These calculated values have been blurred a little, so none is exact

Al2O3 (space group C2/m), diffusing Au interstitials with charge -1, θ-phase by approximate r2SCAN (remark: In r2SCAN a form with the displaced host atom further from the guest, or the host further rearranged, lies up to 0.5 eV below the lowest compact form) => migration enthalpy (along [0 1 0]) 0.91 eV
Y3Al5O12 (space group Ia-3d), N(i) [-1], garnet by approximate r2SCAN => migration energy (along [1 1 -1]) 1 eV